1. CuPd(110) on TaN(10−10) (tungsten carbide structure): ML-r²SCAN+rVV10 (remark: this method failed a lab check) work of separation W_sep 2.29 J/m^2